Estimated by a model fitted to DFT

{"formula": "2H-moly disulfide", "sg": "No. 194", "case": "Re–F defect pair (Re_Mo–Fᵢ)", "xc": "estimated HSE06", "pairing energy (neutral pair from neutral constituents, positive if bound) [eV]": 1.35}
{"formula": "wurtzite GaN", "sg": "P63mc", "case": "Ca on Ga's site next to Si on N's site", "xc": "ML-estimated HSE06", "pairing energy (n-type limit, E_F = E_c, positive if bound) [eV]": -0.91}
{"formula": "4H-carborundum", "case": "Ge–S defect pair (Ge_C–S_C)", "xc": "ML-estimated HSE06", "remark": "shallow levels aren't counted", "(+1/+2) thermodynamic transition level below the conduction band edge [eV]": 0.54}
{"formula": "InGaZnO4", "sg": "P2/m", "case": "Na on In's site next to interstitial O, an ordered alloy", "xc": "ML-estimated HSE06", "remark": "shallow levels aren't counted", "(0/+1) thermodynamic transition level above the valence band edge [eV]": 0.49}
{"formula": "zinc blende gallium monoarsenide", "sg": "No. 216", "case": "S interstitial migration, charge state +2", "xc": "estimated HSE06", "migration barrier [eV]": 1.19}
{"formula": "beta-Ga2O3", "sg": "C2/m", "case": "F on O's site next to Zr on Ga's site", "xc": "surrogate HSE06", "pairing energy (n-type limit, E_F = E_c, positive if bound) [eV]": -0.62}
{"formula": "monoclinic hafnium(IV) oxide", "case": "defect pair of a vanadium interstitial and a vanadium interstitial", "xc": "estimated HSE06", "remark": "shallow levels aren't counted", "(−2/−1) thermodynamic transition level above the valence band edge [eV]": 5.15}
{"formula": "cubic scandium sesquioxide", "sg": "No. 206", "case": "C–Se defect pair (C_Sc–Se_O)", "xc": "ML-HSE06", "pairing energy (E_F = E_v + E_g/2, positive if bound) [eV]": 1.91}
{"formula": "monoclinic zirconium(IV) oxide", "sg": "No. 14", "case": "F–Ni defect pair (F_O–Niᵢ)", "xc": "ML-estimated HSE06", "pairing energy (neutral pair from neutral constituents, positive if bound) [eV]": 0.53}
{"formula": "θ-aluminum(III) oxide", "sg": "No. 12", "case": "Ca–C defect pair (Ca_Al–Cᵢ)", "xc": "surrogate HSE06", "pairing energy (Ca_Al⁻¹ + Cᵢ⁺¹ ⇌ (Ca_Al–Cᵢ)⁰, positive if bound) [eV]": 0.88}
{"formula": "red copper oxide (Cu₂O)", "sg": "No. 224", "case": "Re–H defect pair (Re_Cu–Hᵢ)", "xc": "ML-estimated HSE06", "pairing energy (Re_Cu⁺¹ + Hᵢ⁻¹ ⇌ (Re_Cu–Hᵢ)⁰, positive if bound) [eV]": 1.12}
{"formula": "c-boron monoarsenide", "case": "Fe–Hf defect pair (Fe_B–Hf_B)", "xc": "ML-estimated HSE06", "pairing energy (Fe_B⁺¹ + Hf_B⁺¹ ⇌ (Fe_B–Hf_B)⁺², positive if bound) [eV]": -0.1}